Rough figures, taken from calculations and perturbed at random

approximate HSE06 predicts that the Sc_Zr-H_i complex in monoclinic ZrO2 has a charge-neutral pair binding energy of 4.38 eV.
approximate HSE06 predicts that the C_O-Sn_Si pair in α-quartz SiO2 has a 0/-1 thermodynamic level (from VBM) of 4.47 eV.